{"formula": "C14H11BrN2O4", "sg": "P-1", "xc": "ML-r²SCAN+rVV10", "m_h* [m_0]": 8}